Estimates, from a fitted model

# ML-estimated H_V [GPa]; ML-estimated Debye characteristic temperature [K]
Ca(BrO3)2 | 2.4 280
intermetallic Gd3Cu (Pnma, #62) | 1.5 173
neodymium copper boride (Nd0.9Cu0.1B4) | 24 745
potassium vanadium oxide (K4V6O17) | 3.4 339
CsSrBrCl2 | 0.37 169
intermetallic AgCo2Sn | 4.1 296
titanium aluminum tin carbide (Ti2Al0.93Sn0.07C) | 5.0 685
intermetallic Ce0.4Tb0.6 | 0.54 140
OP0.96Sb0.04 | 4.6 339
copper mercury sulfide (CuHgS2) | 1.2 205